# Properties predicted by machine learning for known or invented materials (not simulated directly)

Q: What does ML-r²SCAN give for Li₂BeHfO₄ (Pc)?
A: The directionally averaged lattice thermal conductivity κ_l at room temperature for a monoisotopic composition (Peierls–Boltzmann equation, r2SCAN) is 8.6 W/m·K.

Task: estimate the ML-r²SCAN result for K₂AuPO₄ (P2₁/m) (at a temperature of 300 K).
Answer: k_L (no isotope scattering) 1.01 W/m·K